Estimates, from a fitted model

For each compound: ML-estimated band gap energy [eV]; ML-estimated Debye temperature θ_D [K]; ML-estimated optical dielectric constant
cadmium magnesium selenide (Cd<sub>0.87</sub>Mg<sub>0.13</sub>Se): 2.02 180 5.9
Ni<sub>7</sub>Mn<sub>2</sub>S<sub>2</sub>O<sub>7</sub>: 1.98 440 6.3
sodium samarium lanthanum sulfide (NaSm<sub>0.05</sub>La<sub>0.95</sub>S<sub>3</sub>): 2.52 250 5.2
Na3NbTe4: 1.59 130 6.0
potassium rubidium iodide (K<sub>0.85</sub>Rb<sub>0.15</sub>I): 5.75 120 2.7
CeK2As2S7: 1.89 210 4.6
RbHgI3: 2.55 100 4.4
HgDy<sub>2</sub>B<sub>4</sub>S<sub>10</sub>: 2.47 290 6.2
NdTl<sub>0.98</sub>K<sub>0.02</sub>Ag<sub>2</sub>S<sub>3</sub>: 1.74 190 7.8
aluminum gallium phosphide (Al<sub>7</sub>GaP<sub>8</sub>): 2.47 510 7.5
FeCu<sub>0.4</sub>Ag<sub>1.6</sub>SnS<sub>4</sub>: 1.37 240 8
NbSe1.98Te0.02Br2: 1.24 180 6.5
LiS8Tb5: 2.45 290 6.7
LaGaSO6: 6.35 440 3.3
potassium erbium sulfide (KEr<sub>5</sub>S<sub>8</sub>): 2.32 260 5.5
silver boride (AgB<sub>3</sub>): 1.69 540 9